# Predictions of a model fitted to DFT for possibly hypothetical materials (not first-principles results)

* Zr0.79Al0.21O0.78N0.75 glass: ML-r2SCAN+rVV10 (remark: a learned potential made the glass) density 5.19 g/cm³
* Te46Ge42In12 glass: ML-r2SCAN+rVV10 (remark: a learned potential made the glass) density 5.64 g/cm³
* amorphous Te88Ba12 oxide: ML-r2SCAN+rVV10 (remark: a learned potential made the glass) density 5.54 g/cm³
* amorphous Cu82La18 oxynitride with 53% N: ML-r2SCAN+rVV10 (remark: a learned potential made the glass) density 5.79 g/cm³
* amorphous Al76Ti24 oxynitride with 25% N: ML-r2SCAN+rVV10 (remark: a learned potential made the glass) density 3.39 g/cm³
* amorphous Ca66K34 oxide: ML-r2SCAN+rVV10 (remark: a learned potential made the glass) density 2.84 g/cm³
* amorphous Sb9Ta91: ML-r2SCAN+rVV10 (remark: a learned potential made the glass) density 15.24 g/cm³
* SiO2-CaO-P2O5 glass (molar ratio 65.6:23.3:11.1): ML-r2SCAN+rVV10 (remark: a learned potential made the glass) density 2.50 g/cm³